Estimates, from a fitted model

For each compound: ML-estimated electrical resistivity [μΩ·cm]; ML-estimated characteristic Debye temperature [K]; ML-estimated formation energy [eV/at.]; ML-estimated highest phonon frequency [cm⁻¹]
MnTaGe: 200 370 -0.35 311
Cr₀.₂₁Mn₀.₇₉: 150 430 -0.07 301
HoSn₀.₉₂Li₀.₀₈Ge: 53 260 -0.68 239
Re₀.₄W₀.₆O₃: 60 360 -1.91 992
Cr₃HgPt₂₅: 32 240 -0.09 215
Si₂SnSb: 48 260 0.04 378
V₀.₉Co₀.₁C₀.₈₇: 90 760 -0.46 760
Mo₃Sn₇ (Im3̄m, cubic): 140 280 -0.04 241
LaC₆: 62 510 -0.12 1626
Pt3SmSn: 120 220 -0.93 216
CeOsB₂ (Pnma, orthorhombic): 140 360 -0.62 756
AlCr2N: 140 610 -0.53 578
Mo₀.₈Ta₀.₂: 6.4 410 -0.11 258
In0.97Ge0.03: 18 120 -0.03 122
Ga8Ir2Se (P42/mnm): 260 270 -0.41 282
Fe₄Ge₃: 220 380 -0.12 314
LaNiP: 120 320 -1.25 304
Nb₄AlC₂.₈Si₀.₂: 80 590 -0.64 642
Ce₃Pt₂₃P₁₁: 100 220 -0.72 399
K₀.₇₁₂₅Cs₀.₂₃₇₅Co₁.₈₆Se₂ (I4/mmm, tetragonal): 220 200 -0.62 283
Ce₂Co₇P₄: 120 430 -0.85 418
Zr₂Ni₄P₃: 130 440 -1.03 404
Cr₁.₄₃Fe₀.₅₇As: 290 350 -0.25 295
Ni₅SiC₂: 58 400 -0.15 713